A fitted model's guesses for real and hypothetical materials (not calculations).

- SrFeAsO in No. 129: ML-DFT (r2SCAN) maximum local magnetic moment 3.2 μB
- BaSrCa₂F₈ in No. 82: ML-DFT (r2SCAN) elastic stiffness C13 46 GPa
- Sc4RuW3 in I4/mmm: ML-DFT (r2SCAN) absorptive part ε_2 of the complex permittivity for 633 nm light 16
- BaSrLuBiO₆ in No. 7: ML-r2SCAN shifted to the HSE06 gap energy at which direct absorption first reaches 1 per micrometre 3.8 eV
- Li₈GeO₆ in No. 148, evaluated at temperature T = 300 K: ML-DFT (r2SCAN) median heat-carrier MFP 28 nm
- Zn₂Au₃In₂ in No. 166: ML-DFT (r2SCAN) real part of the dielectric constant at a wavelength of 633 nm -18
- Mo₉Bi₂Te in No. 141: ML-DFT (r2SCAN) average interband ε₂ between 800 and 2500 nm 43
- Cr₃Sb(AsO₄)₆ in No. 1: ML-r2SCAN+U shifted to the HSE06 gap ideal PCE at 0.5 μm absorber thickness (direct transitions only) 28 %
- Rh₇Zn in No. 225: ML-DFT (r2SCAN) solar absorptance of an opaque sample 17 %
- amorphous Si58Sr36Mg6 oxide: ML-r2SCAN+rVV10 (remark: a learned potential made the glass) mean nearest-neighbour bond distance 2.12 angstrom
- K₂NaGa₃F₁₂ in No. 19: ML-r2SCAN shifted to the HSE06 gap real part of the complex refractive index at 589 nm 1.4
- VGeSn in No. 153: ML-DFT (r2SCAN) spin polarization P of the electric current -15 %